Estimates for ideal, clean interfaces

When a film of monoclinic CoGe (100) on cubic K₂SiF₆ (111) is calculated with ML-predicted r2SCAN+rVV10 (remark: this method failed a lab check: work of separation), the W_sep is 0.28 J m⁻².

We ran ML-predicted r2SCAN+rVV10 on Fm-3m TiN(100) on Fm-3m GdSb(100) and found that its W_sep is 1.61 J m⁻².

When a film of fcc Rh (100) on bcc Ta (110) is calculated with ML-predicted r2SCAN+rVV10, the W_sep is 6.62 J m⁻².

When a film of TaN (112̄0) [P6̄m2] on cubic TaIr₃ (110) is calculated with ML-predicted r2SCAN+rVV10, the W_sep is 4.84 J m⁻².

When a film of cubic AgCl (100) on monoclinic As₂Te₃ (100) is calculated with ML-predicted r2SCAN+rVV10, the W_sep is 0.38 J m⁻².

We ran ML-predicted r2SCAN+rVV10 on Fd-3m LiGa(111) on Pm-3n Nb3Ge(100) and found that its W_sep is 2.19 J m⁻².

We ran ML-predicted r2SCAN+rVV10 on a film of hexagonal Ti₂AlC (0001) on B₂₇-TiB (001) and found that its W_sep is 4.37 J m⁻².

When a film of tetragonal WSi₂ (001) on trigonal CaI₂ (0001) is calculated with ML-predicted r2SCAN+rVV10 (remark: this method failed a lab check: work of separation), the W_sep is 0.29 J m⁻².

We ran ML-predicted r2SCAN+rVV10 on a film of Ba (110) on C40-type NbSi₂ (112̄1) (remark: this method has passed no lab check, and failed one on pairs that react) and found that its W_sep is 1.85 J m⁻².

We ran ML-predicted r2SCAN+rVV10 on a film of marcasite-type NiSb₂ (010) on rhombohedral KYS₂ (0001) (remark: this method failed a lab check: work of separation) and found that its W_sep is 0.31 J m⁻².

We ran ML-predicted r2SCAN+rVV10 on C2/m Ti8Se3(001) on Fd-3m Ge(110) (remark: this method failed a lab check: work of separation) and found that its W_sep is 2.45 J m⁻².

We ran ML-predicted r2SCAN+rVV10 on a film of L21 Co₂MnAl (111) on β-W (111) and found that its W_sep is 6.29 J m⁻².

When a film of orthorhombic Ti₃B₄ (001) on orthorhombic MgB₄ (001) is calculated with ML-predicted r2SCAN+rVV10 (remark: this method failed a lab check: work of separation), the W_sep is 3.04 J m⁻².

We ran ML-predicted r2SCAN+rVV10 on a film of Chevrel-phase Mo₃Te₄ (011̄2) on cubic NaBr (110) (remark: this method failed a lab check: work of separation) and found that its W_sep is 0.3 J m⁻².

We ran ML-predicted r2SCAN+rVV10 on P-3m1 PtTe2(0001) on I4/mmm Pr2O2Te(101) (remark: this method failed a lab check: work of separation) and found that its W_sep is 0.5 J m⁻².

When a film of monoclinic Ti₈Se₃ (001) on cubic Co₂MnGa (110) is calculated with ML-predicted r2SCAN+rVV10, the W_sep is 3.32 J m⁻².